Estimated by a model fitted to DFT

rhombohedral GaF₃ (01-12)/cubic SrO (100) interface by ML-predicted r²SCAN+rVV10 -> work of separation (WoS) 0.5 J/m2
orthorhombic Cu₂SnTe₃ (101)/hexagonal Mo₂GaC (0001) interface by ML-predicted r²SCAN+rVV10 -> work of separation (WoS) 2.8 J/m2
orthorhombic BiTi₈O₇ (010)/tetragonal OsAl₂ (110) interface by ML-predicted r²SCAN+rVV10 (remark: this method failed a lab check: work of separation) -> work of separation (WoS) 2.4 J/m2
Pm-3m HoRh(110) on Pnma SrIn2O4(001) by ML-predicted r²SCAN+rVV10 (remark: this method failed a lab check: work of separation) -> work of separation (WoS) 2.5 J/m2
monoclinic ScTaO₄ (110)/tetragonal Ba₂HfS₄ (001) interface by ML-predicted r²SCAN+rVV10 -> work of separation (WoS) 0.9 J/m2
cubic ZrMo₂ (111)/cubic Cu (100) interface by ML-predicted r²SCAN+rVV10 -> work of separation (WoS) 4 J/m2
P-6m2 TaN(10-10) on I23 Bi12SiO20(110) by ML-predicted r²SCAN+rVV10 (remark: this method failed a lab check: work of separation) -> work of separation (WoS) 1.1 J/m2
tetragonal NbRu (101)/tetragonal NbPd₃ (001) interface by ML-predicted r²SCAN+rVV10 -> work of separation (WoS) 4.5 J/m2